Estimates, from a fitted model

# ML-estimated band gap [eV]; ML-estimated thermal conductivity [W/(m K)]; ML-estimated Young's modulus [GPa]
S2SrZn 3.3 1.79 78
AsKO8S2 5.4 1.99 38.2
Al0.02Cd0.98Sb0.05Te0.95 1.4 2.39 38.0
S3Te 2.0 1.60 25.5
rhombohedral Li3SrMnN2.9C0.1 (R-3) 1.2 3.46 119
Ga0.46In0.54P 1.9 16.8 105
CrCu3LiS4 1.4 1.87 61
Sr0.95Eu0.05H2 2.5 3.12 58